compound, space group, system, functional, remark, result
Ga11O20PdSr2, Cm, -, ML-r2SCAN meta-GGA, -, electron effective mass m* 9 m0
ReSiW2, P4_2/mmc, -, ML-r2SCAN meta-GGA, -, formation energy per atom -0.1 eV/atom
S2Sc3Si, C2/m, -, ML-r2SCAN meta-GGA, -, formation energy per atom -1.7 eV/atom
amorphous Si0.71Al0.29O1.129N0.484, -, -, ML-r2SCAN with HSE06's shift, a learned potential made the glass; this method failed a lab check, estimated E_Tauc 5.6 eV
CaMn4Ni3, P4/mmm, -, ML-r2SCAN meta-GGA, -, bulk modulus K 87 GPa
"HfO2–Zr3Co interface, with 7 interfacial O atoms per nm²", -, -, ML-r2SCAN meta-GGA, a learned potential made the glass, work per unit area to separate the interface without relaxation 3.4 J m⁻²
(20-1)-oriented Ni2PbSr2 surface, C2/c, -, ML-r2SCAN meta-GGA, -, vacuum work function 2.8 eV
Zn4NiO5, C2/m, -, ML-HSE06 hybrid DFT, -, high-frequency dielectric constant 4.5
Mo2C/Si(110), -, -, ML-r2SCAN with HSE06 band edges, this method failed a lab check, Schottky barrier Φ_n 0.4 eV
La4SeS2, R-3m, (10-14) surface, ML-r2SCAN+rVV10, -, vacuum work function 2.5 eV
Si0.71875Ge0.28125/Si0.5Ge0.5 on Sn(001), -, -, ML-HSE06+SOC, this method failed a lab check, valence band offset E_v(Si0.71875Ge0.28125) − E_v(Si0.5Ge0.5) -0.1 eV
ThMnC2, Amm2, -, ML-r2SCAN meta-GGA, without LO-TO splitting, highest-frequency Γ mode without LO–TO splitting 1041 cm^-1